Estimates, from a fitted model

compound | ML-estimated Debye temperature [K]
Co0.1Ca0.9Sr3Ti4O12 | 557
YSb2Cd2 | 209
CoHg4 | 125
Lu2Rh3B6 | 447
LaPd5Au | 266
Mn3Tl4Sb6Se20 | 158
Rb0.06Cs1.94O | 113
AlCd3 | 186
NdMn5 | 307
LaAg0.4Te2 | 202
Zr4Ca3Ge4 | 326
tetragonal Mo4Ga20S (space group I4/m) | 283
Cu0.3TaS1.25Se0.75 | 242
ZnAlPd2Sb2 | 245
CdGe3P | 273
SrAlNi4 | 354